Surrogate-model predictions

{"formula": "α-Al₂O₃", "case": "Fe–Zr defect pair (Fe_Al–Zr_Al)", "xc": "estimated DFT-HSE06", "binding energy for Fe_Al⁺¹ + Zr_Al⁺¹ → (Fe_Al–Zr_Al)⁺² (positive if bound) [eV]": -0.17}